# ML estimates for real and hypothetical materials (not first-principles results)

Formula, Symmetry, System, Functional, Remark, Transition level above valence band (0/-1) [eV]
ordered AlAs₀.₅P₀.₅, P4̄m2, P-site Ge, ML-DD-RSH-CAM, further charges may be stable, 0.79
ordered ZnSe₀.₅S₀.₅, P4̄m2, Se-site C, ML-r2SCAN with HSE06 band edges, further charges may be stable, 0.83
BaSrZrTi₂O₈, C2, Zr-site vacancy, ML-r2SCAN with HSE06 band edges, further charges may be stable, 1.17
polar orthorhombic HfO₂, Pca2₁, Hf-site Si, ML-r2SCAN, further charges may be stable, 4.84
Cu2GaAlSe2S2, C2, N on S's site, ML-r2SCAN with HSE06 band edges, further charges may be stable, 0.48
In₂Se₅, C2/c, Se-site vacancy, ML-HSE06, further charges may be stable, 1.38
ZnGeAsP, Cc, Zn-site Li, ML-r2SCAN with HSE06 band edges, further charges may be stable, 0.01
Sr₄AlNbO₈, P2₁/c, Nb-site Ti, ML-HSE06, further charges may be stable, 0.98
In3CuTeAsPSe, P2, Te vacancy, ML-HSE06, further charges may be stable, 0.79
K2GaTe2Pt, I41cd, Te vacancy, ML-r2SCAN+rVV10 with HSE06 band edges, further charges may be stable, 0.89
CsInS2, I-42d, S on In's site, ML-HSE06, further charges may be stable, 1.42
TlLu(CO₃)₂, C2/c, C-on-Lu antisite, ML-r2SCAN with HSE06 band edges, further charges may be stable, 3.25
ordered GaAs₀.₅P₀.₅, R3m, P self-interstitial, ML-HSE06, further charges may be stable, 0.93
Si₂(CN₂)N₂, Aea2, Si-site P, ML-r2SCAN with HSE06 band edges, further charges may be stable, 3.85
NbCr₂Ag₃O₁₀, I4̄3m, Ag-site vacancy, ML-r2SCAN with HSE06 band edges, further charges may be stable, 0.58
RaSi₂S₅, I4̄2d, Ra-site vacancy, ML-HSE06, further charges may be stable, 0.92